Estimated by a model fitted to DFT

| compound | method | work of separation W_sep [J m⁻²] |
|---|---|---|
| P21/c NdCuS2(001) on I4/mmm Na2HgO2(110) | ML-predicted r2SCAN+rVV10 | 0.65 |
| CdSiAs2(101) on a GaAs(110) substrate | ML-predicted r2SCAN+rVV10 | 0.7 |